Machine-learning estimates, not calculations

{"compound": "HfO2", "system": "As_O–V_O pair in charge state +3, monoclinic", "method": "ML-HSE06", "kinetic barrier to long-range diffusion [eV]": 2.68}
{"compound": "4H-SiC", "system": "In on C's site next to P on C's site", "method": "ML-HSE06", "remark": "shallow levels aren't counted", "transition level above valence band (+2/+1) [eV]": 0.69}